Surrogate-model predictions

surrogate HSE06 run on wurtzite ZnO in P63mc, substitutional carbon on the zinc sublattice paired with germanium in place of one zinc atom (remark: shallow levels aren't counted) finished: thermodynamic charge transition level (+1/0) from the valence band = 2.52 eV
ML-predicted HSE06 run on monoclinic ZrO2 in P21/c, As on O's site next to interstitial Co (remark: shallow levels aren't counted) finished: +5/+4 level, VBM-referenced = 1.59 eV
ML-estimated HSE06 run on cubic BN, Be_B-Zr_B pair (remark: shallow levels aren't counted) finished: energy of the -1/-2 transition above the valence band top = 5.77 eV
estimated r2SCAN run on ZrN in Fm-3m, vacancy-assisted Pt on Zr sites (with V_Zr), rock-salt finished: energy barrier for diffusion (excluding formation) = 3.56 eV
surrogate HSE06 run on zinc-blende GaP, +2 state of interstitially diffusing Mo finished: kinetic barrier to long-range diffusion = 1.39 eV
ML-estimated r2SCAN run on CaF2 in Fm-3m, N hopping via vacancies, fluorite-type, on F's site, paired with a vacancy of F, charge +1 finished: long-range migration barrier = 1.34 eV
ML-HSE06 run on tetragonal SrTiO3, substitutional Mo on the Ti sublattice paired with Si replacing a Ti atom finished: binding energy (positive if they attract) (between neutral defects) = -0.12 eV
ML-estimated HSE06 run on hafnon, HfSiO4, Cd_Hf-Ni_Hf pair (remark: shallow levels aren't counted) finished: thermodynamic 0/-1 level above the valence band = 0.88 eV
ML-estimated HSE06 run on α-Al2O3, Nb on Al's site next to a vacancy of O (remark: shallow levels aren't counted) finished: -3/-4 charge-state transition energy above the VBM = 8.08 eV
ML-HSE06 run on α-quartz SiO2, As_Si-Cr_i complex (remark: shallow levels aren't counted) finished: +3/+2 level relative to the VBM = 0.89 eV
surrogate HSE06 run on In0.5Ga0.5As, with In and Ga in alternate (001) planes (the real alloy is mostly random), N atom occupying an As site next to interstitial F finished: binding energy with pair and constituents neutral = 0.45 eV
estimated HSE06 run on 4H-SiC, Mg atom occupying a C site beside As replacing a Si atom finished: binding energy of the +1 complex = 1.1 eV
surrogate HSE06 run on alpha-BeO, first-neighbour pair formed by the As_O substitutional defect and the Zr-on-Be substitution finished: binding energy associated with As_O(-1) + Zr_Be(+1) → As_O–Zr_Be(0) = 1.95 eV
ML-predicted HSE06 run on Si2N2O in Cmc21, C on N's site next to Sc on Si's site finished: binding energy associated with C_N(-1) + Sc_Si(-1) → C_N–Sc_Si(-2) = -1.34 eV
ML-estimated hybrid DFT (HSE06) run on diamond cubic Si in Fd-3m, Sb on Si's site next to interstitial vanadium (V, which isn't a vacancy) (remark: shallow levels aren't counted) finished: (0/+) thermodynamic transition level below the conduction band edge = 0.19 eV
surrogate HSE06 run on diamond, substitutional Au on the C sublattice next to interstitial Cl (remark: shallow levels aren't counted) finished: ε(-1/-2) referenced to the valence band edge = 4.15 eV
surrogate HSE06 run on ZrSiO4, mobile interstitial Pd carrying total charge +1, zircon-type finished: migration barrier = 0.3 eV
surrogate HSE06 run on rutile SnO2 in P42/mnm, Sc_Sn substitutional defect immediately neighbouring the N_O substitutional defect finished: complex binding energy for total charge +3 = 2.28 eV
estimated HSE06 run on β-Si3N4, interstitial Li next to an extra, interstitial Mn atom finished: binding energy for E_F pinned at mid-gap = 0.24 eV
ML-predicted HSE06 run on hexagonal La2O3, 1NN complex of C at a site normally held by O with C at a site normally held by O (remark: shallow levels aren't counted) finished: transition level above valence band (+8/+6) = 1.37 eV
ML-predicted HSE06 run on zinc-blende GaSb, Mg replacing a Ga atom next to a Fe atom at an interstitial site (remark: shallow levels aren't counted) finished: 0/-1 level relative to the VBM = 0.52 eV
ML-HSE06 run on ceria (CeO2), Mo_Ce-O_Ce complex finished: association energy for Mo_Ce(0) + O_Ce(-3) → Mo_Ce–O_Ce(-3) = 1.01 eV
surrogate r2SCAN run on InP in F-43m, +3 state of interstitial I, zinc-blende finished: long-range migration barrier = 1.52 eV
surrogate HSE06 run on rutile GeO2, Fe_Ge substitution beside arsenic at an oxygen site finished: equilibrium binding energy at mid-gap = 0.86 eV
estimated HSE06 run on HfZrO4 in Pc, complex of an Y_Zr substitution and an extra, interstitial cobalt atom, an ordered alloy finished: E_B (neutral) = 3.94 eV
ML-predicted HSE06 run on wurtzite GaN, Hf_Ga-Mn_Ga pair finished: fixed-charge binding energy for Hf_Ga(+1) + Mn_Ga(0) → Hf_Ga–Mn_Ga(+1) = 0.22 eV
ML-estimated HSE06 run on diamond-cubic Ge, interstitial Cr paired with a F atom at an interstitial site finished: binding energy of the complex formed via Cr_i(+2) + F_i(-1) → Cr_i–F_i(+1) = 0.95 eV
ML-predicted HSE06 run on cubic CdTe, Mn interstitial beside F replacing a Te atom (remark: shallow levels aren't counted) finished: thermodynamic charge transition level (+2/+1) from the valence band = 0.88 eV
ML-DFT-HSE06 run on 2H-MoS2 in P63/mmc, interstitial Mn next to interstitial vanadium (V, which isn't a vacancy) finished: pair binding energy (Mn_i⁺¹ + vanadium_i⁰ → (Mn_i-vanadium_i)⁺¹, energy released on pairing) = 0.87 eV
ML-predicted HSE06 run on rock-salt MgO, Al_Mg-Zr_Mg complex (remark: shallow levels aren't counted) finished: E(+3/+2) − E_VBM = 4.35 eV
ML-predicted r2SCAN run on Y3Al5O12, Hf_int in charge state +4, garnet finished: activation energy for migration = 1.65 eV
ML-predicted HSE06 run on β-Ga2O3, complex of a manganese atom occupying a gallium site and a niobium atom occupying a gallium site finished: binding energy associated with Mn_Ga(0) + Nb_Ga(+2) → Mn_Ga–Nb_Ga(+2) = 0.24 eV